Surrogate-model predictions

When Ti2N(101) (anti-rutile type) covered by V(110) is calculated with ML-estimated r²SCAN+rVV10 (remark: this method has passed no lab check, and failed one on pairs that react), the ideal work of separation (W_sep) is 3.98 J/m2.
We ran ML-estimated r²SCAN+rVV10 on Mg2SiO4(100) (Pnma)/SrMg2Sb2(10-11) (P-3m1) and found that its separation work is 0.89 J/m2.